Surrogate-model predictions

Crystal	Functional	Remark	Result
P6/mmm YSi$_{2}$(11-20)/P2$_{1}$3 PtAl(111) interface	estimated r2SCAN+rVV10	-	ideal work of separation (W$_{sep}$) 3.06 J/m2
I4/mmm Ba$_{2}$PbO$_{4}$(110)/Im-3 IrAs$_{3}$(110) interface	estimated r2SCAN+rVV10	-	ideal work of separation (W$_{sep}$) 1.47 J/m2
TiAl(101) on CdF2(111) (fluorite structure)	estimated r2SCAN+rVV10	this method failed a lab check: a work of adhesion's change between two substrates	separation work 1.93 J/m2
I4/mmm WSi2(110) on Pm-3m LaB6(111)	estimated r2SCAN+rVV10	-	ideal work of separation (W$_{sep}$) 2.39 J/m2
I4$_{1}$/amd TiO$_{2}$(101)/Pna2$_{1}$ BiInO$_{3}$(010) interface	estimated r2SCAN+rVV10	-	ideal work of separation (W$_{sep}$) 1.14 J/m2
Pm-3m YAg(110)/P4$_{2}$/mnm MoO$_{2}$(101) interface	estimated r2SCAN+rVV10	-	ideal work of separation (W$_{sep}$) 2.99 J/m2
Fm-3m ThGe(100) on Fm-3m SrTe(100)	estimated r2SCAN+rVV10	this method failed a lab check: work of separation	ideal work of separation (W$_{sep}$) 0.56 J/m2
interface between Pt(001) and Pd$_{2}$Si(10−11)	estimated r2SCAN+rVV10	this method has passed no lab check, and failed one on pairs that react	separation work 3.73 J/m2
P4/mbm Nb$_{3}$Si$_{2}$(100)/P6$_{3}$/mmc PtSb(10-10) interface	estimated r2SCAN+rVV10	-	ideal work of separation (W$_{sep}$) 2.52 J/m2
Fm-3m KI(110) on P-4m2 AlGaAs2(100) [zincblende (110)]	estimated r2SCAN+rVV10	-	ideal work of separation (W$_{sep}$) 0.37 J/m2
P4/mbm Nb$_{3}$Si$_{2}$(100)/P-1 Te$_{3}$SeO$_{8}$(001) interface	estimated r2SCAN+rVV10	this method failed a lab check: work of separation	ideal work of separation (W$_{sep}$) 3.25 J/m2
P6$_{3}$/mmc Cr$_{2}$AlC(0001)/P-3m1 SnS$_{2}$(0001) interface	estimated r2SCAN+rVV10	this method failed a lab check: work of separation	ideal work of separation (W$_{sep}$) 3.41 J/m2
C2/m Ni$_{3}$Sn$_{4}$(001)/P4/nmm AcOCl(001) interface	estimated r2SCAN+rVV10	this method failed a lab check: work of separation	ideal work of separation (W$_{sep}$) 0.42 J/m2
Fd-3m NdPt$_{2}$(111)/F-43m CdTe(100) interface	estimated r2SCAN+rVV10	this method failed a lab check: work of separation	ideal work of separation (W$_{sep}$) 1.83 J/m2
P6$_{3}$/mcm Hf$_{5}$Ge$_{3}$(10-10)/Pnma SrNbO$_{3}$(100) interface	estimated r2SCAN+rVV10	-	ideal work of separation (W$_{sep}$) 2.82 J/m2
P21/m HfSe3(101) on I4/mmm La2O2Te(101)	estimated r2SCAN+rVV10	-	ideal work of separation (W$_{sep}$) 0.53 J/m2